Neural-network predictions for real and hypothetical materials (not first-principles results)

ML-r2SCAN gives In₃La₄S₉Tm (R3m) (remark: 4f levels left out) an estimated bandgap of 1.4 eV.
ML-r2SCAN gives a B₄C₂Si₈Y(010) slab (Cc) (from the bulk band edges) an ionization potential (IP) of 4.8 eV.
ML-r2SCAN gives melt-quenched amorphous cobalt-zirconium-copper (78 at.% Co, 14 at.% Zr and 8 at.% Cu) (remark: a learned potential made the glass) a density of 8.5 g cm⁻³.
an ML model of a learned potential predicts that glassy gallium-silicon-selenium (41 at.% Ga, 13 at.% Si and 46 at.% Se) has a density of 4.3 g cm⁻³.